Predictions of a model fitted to DFT for known or invented materials (not calculations):

Task: estimate the ML-r²SCAN+rVV10 result for Ho2SeF4 in #166.
Answer: volume 14 Å³/atom

Task: estimate the ML-HSEsol result for Hg27TeO26 in #216.
Answer: volume 17 Å³/atom

Task: estimate the ML-r²SCAN+rVV10 result for Tl4La3YS8 (thallium lanthanum yttrium sulfide) in #123.
Answer: volume 28 Å³/atom

Q: What does ML-r2SCAN give for ScCoSn intermetallic in #216?
A: The volume is 19 Å³/atom.